Machine-learning estimates (not calculations).

Calculations on ScAgF4 [P4/mmm] with ML-G0W0 with spin-orbit coupling yield an estimated bandgap of 6.05 eV.
Calculations on Na2Ag2ZrS4 [C2/m] with ML-r2SCAN meta-GGA yield an estimated bandgap of 0.66 eV.
With ML-HSE06 + SOC, we obtain for GaAs0.125P0.875/Zn0.9375Cd0.0625S0.8125Te0.1875, strained to GaAs (001) (remark: this method failed a lab check) a valence-band offset (GaAs0.125P0.875 minus Zn0.9375Cd0.0625S0.8125Te0.1875) of 0.54 eV.
With ML-HSE06 hybrid DFT, we obtain for AlIn3Te3As2S6 [P-1] an estimated bandgap of 1.59 eV.
With ML-r2SCAN meta-GGA, we obtain for La6Sc2Rh4O21 [Pmmm] (remark: without LO-TO splitting) a highest Γ-point phonon frequency of 717 1/cm.
Calculations on single-layer BiOCl in contact with TaSe2 with ML-r2SCAN+rVV10 yield an unrelaxed work of adhesion of 0.22 J/m2.
Calculations on Cu (111) on Ta2C (01−11) with ML-r2SCAN+rVV10 (remark: this method failed a lab check) yield a reversible work per unit area to separate the interface into two free surfaces of 3.41 J/m2.
Calculations on MgZn3S4 [R3m] with ML-r2SCAN meta-GGA yield a bulk elastic modulus of 73 GPa.